Values estimated by a neural network (not calculations):

With ML-r2SCAN with hybrid band edges, we obtain for amorphous Zr$_{0.6}$Sc$_{0.4}$O$_{1.8}$/GaN (remark: a learned potential made the glass; this method failed a lab check) a CBO (Zr$_{0.6}$Sc$_{0.4}$O$_{1.8}$ − GaN) of 1.47 eV.
With ML-r2SCAN with hybrid band edges, we obtain for amorphous Sc$_{0.5}$Nb$_{0.5}$O$_{1.71}$N$_{0.19}$/4H-SiC (remark: a learned potential made the glass; this method failed a lab check) a CBO (Sc$_{0.5}$Nb$_{0.5}$O$_{1.71}$N$_{0.19}$ − 4H-SiC) of -0.34 eV.